Estimates, from a fitted model

Columns: ML-estimated static dielectric constant ε(0); ML-estimated hardness [GPa]; ML-estimated enthalpy of formation from the elements [eV/atom]
Al₂Cu₀.₈₁Zn₀.₁₉O₄ 9.2 15.7 -2.78
ErMnTaO6 22.5 9.2 -3.01
Ga0.06Al0.94N 9.2 17.8 -1.59
RbAgP₂O₆ 6.8 3.04 -2.17
Sc₂Ti₄Pb₃O₁₄ 149 5.5 -2.90
HoCoRh₅O₁₀ 13.7 11.8 -1.50
Sr₀.₇₅Ba₁.₉₂Nd₀.₀₄Mg₀.₂₅Ce₀.₀₄Ge₂O₇ 10.1 5.1 -2.76
NaNb₄Ag₃N₂O₁₇ 26.1 3.39 -1.81
Cs₂Ni₃Ge₅O₁₄ 7.4 6.6 -1.84
BaGe2(BO4)2 7.8 7.2 -2.54
KLiMoO4 5.9 2.10 -2.25
SnAsHO₄ 9.1 2.75 -1.51
BCl₄Rb 4.42 0.59 -1.60
Sr₄NdSb₃O₁₀ (Cm, monoclinic) 12.9 4.19 -2.59
ScTiNbO6 37.7 8.5 -3.31
Eu0.8Sr0.2MnO3 22.7 12.0 -2.76
Co₂ZnBaO₄ 12.2 6.1 -1.83
Sm₂MnF₄ 9.8 4.89 -3.40
ZnFeTi₂O₆ (P1, triclinic) 23.5 7.6 -2.64